Estimates for ideal, clean interfaces

InN (101̄0) covered by FePt (001) by estimated r²SCAN+rVV10 (remark: this method failed a lab check: work of separation) -> ideal work of separation 2.66 J/m2
CaTiO₃ (100) covered by CoPt (100) by estimated r²SCAN+rVV10 (remark: this method failed a lab check: work of separation) -> ideal work of separation 1.75 J/m2
orthorhombic BiVO₄ (010) covered by Ta₂AlC (0001) by estimated r²SCAN+rVV10 (remark: this method failed a lab check: work of separation) -> ideal work of separation 3.04 J/m2
ferroelectric orthorhombic HfO₂ (110) covered by TiGa₃ (101) by estimated r²SCAN+rVV10 (remark: this method failed a lab check: work of separation) -> ideal work of separation 1.54 J/m2